Estimates from a network trained on simulations:

## In2Ag2Te3Se (space group C2, monoclinic)
ML-r2SCAN and r2SCAN+rVV10 results
static εr: 12.1

## calcium metatantalate (CaTa2O6) (space group P-31m, trigonal)
ML-r2SCAN+U and HSE06 results
optical dielectric constant: 3.74

## NiTe3O8 (space group C2/c, monoclinic), Ni–Te exchange defect, charge: 0
ML-r²SCAN results
energy cost of swapping two nearby atoms: 2.40 eV

## (110)-oriented wurtzite-derived Mg2PN3 surface, from the bulk band edges
ML-HSE06 results
valence band maximum below the vacuum level: 5.97 eV